Learned estimates of DFT results for real and hypothetical materials.

sodium samarium fluoride (Na2SmF5) (space group Cmcm) by ML-PBE0 -> formation enthalpy -3.54 eV atom⁻¹
hafnium dihydride/indium phosphide (001) Schottky junction by ML-r2SCAN with HSE06 band edges (remark: this method failed a lab check) -> n-type SBH 0.22 eV
calcium rhodium oxide (CaRh2O6) (space group P-31m) by ML-r²SCAN -> shear modulus G 45.5 GPa
magnesium zinc cobalt oxide (Mg6ZnCoO8) (space group P4/mmm) by ML-r2SCAN+U and PBEsol+U -> ε_∞ 3.75
nickel fluoride (101)/Ba4Ta2O9 (0001) stack by ML-r2SCAN+rVV10 with HSE06 band edges -> barrier height for holes going from the film to the substrate -3.60 eV
calcium cobalt copper oxide (CaCoCu3O5) (space group P-1) by ML-PBEsol+U (remark: without LO-TO splitting) -> highest-frequency Γ mode without LO–TO splitting 605 cm-1
Sr-Zn-Rh-W compound Sr5ZnRh24W3 (space group P-6m2) by ML-r²SCAN -> bulk modulus B_0 171 GPa
Th-Hf compound ThHf (space group P-6m2), (10-12)-oriented surface by ML-PBEsol -> surface energy σ 1.47 J m-2
amorphous Si0.55Ta0.32Sc0.07Y0.06O2.1 by ML-HSE06 (remark: a learned potential made the glass) -> estimated E_g including tail states 5.14 eV
Sc-Al-Cr-Pd compound Sc13Al9Cr2Pd6 (space group P-1) by ML-r²SCAN -> estimated band gap 0.00 eV
aluminum in palladium at 450 K by ML-r²SCAN -> grain-boundary segregation free energy ΔG_seg -0.18 eV
TiNbHgB3 (space group P-3m1) by ML-r²SCAN -> formation enthalpy -0.74 eV atom⁻¹
crystalline W3Al on amorphous HfSiO4 by ML-r²SCAN (remark: a learned potential made the glass; this method failed a lab check) -> WF_eff 4.27 eV
barium nickel antimonide (Ba3Ni8Sb) (space group R3m) by ML-r²SCAN -> ħω_p 1.85 eV
strontium gallium niobium oxide (Sr4GaNbO8) (space group P2/m), (001)-oriented surface, from the bulk band edges by ML-r2SCAN+U -> ionization potential (IP) 4.31 eV
crystalline NbAlN2 on amorphous HfSiO4 with 2 O/nm² between them by ML-r²SCAN (remark: a learned potential made the glass; this method failed a lab check) -> WF_eff 4.05 eV
ScAu/O-terminated diamond (110) Schottky junction by ML-r2SCAN with HSE06 band edges (remark: this method failed a lab check) -> n-type SBH 3.66 eV
BaSiAsF9 (space group P1) by ML-r2SCAN+U -> bulk modulus B_0 28.6 GPa
AlAsSb (Sb fraction 0.1875)/In0.5625Ga0.4375As0.75Sb0.25 interface, (110) orientation, at the in-plane lattice constant of AlP0.875Sb0.125 by ML-HSE06 + spin-orbit coupling (remark: this method failed a lab check) -> barrier height for electrons going from the first layer to the second layer -0.21 eV
Na2Lu4Si8PN17 (space group P1), (100)-oriented surface by ML-r²SCAN -> surface energy σ 1.84 J m-2
Ti-Rh-Pd compound Ti3Rh2Pd2 (space group C2/m) by ML-rev-vdW-DF2 -> estimated band gap 0.00 eV
monolayer molybdenum ditelluride/nickel ditelluride interface by ML-r2SCAN+rVV10 -> unrelaxed work of separation W_sep 0.31 J m-2
lithium calcium hafnium nitride (Li6Ca3HfN8) (space group P6_3/mmc), (10-12)-oriented surface by ML-r²SCAN -> surface energy σ 1.01 J m-2
zinc telluride/InAlAs (In fraction 0.75) interface, (110) orientation, at the in-plane lattice constant of InP by ML-HSE06 + spin-orbit coupling (remark: this method failed a lab check) -> barrier height for holes going from the first layer to the second layer 0.12 eV